Task: estimate the ML-r²SCAN+rVV10 result for the monoclinic Li₄Si₂SeO₅(001) surface (#5).
Answer: ionization potential (IP) 5.41 eV